compound, symmetry, functional, energy of formation [eV/atom]
Fr4NaH5, R-3m, ML-r²SCAN, -0.19